Estimates for ideal, clean interfaces

Crystal, Theory, Remark, Result
hexagonal Ti(0001)/tetragonal NbGa3(001), ML-predicted r2SCAN+rVV10, -, interface separation energy 4.04 J/m2
Ce(111) on Y-ended YB2(11−21) (aluminium diboride structure), ML-predicted r2SCAN+rVV10, "this method has passed no lab check, and failed one on pairs that react", work of interfacial separation per unit area 1.94 J/m2